CrNi12Al3 in P4/mmm | ML-DFT-r2SCAN | Young modulus: 267 GPa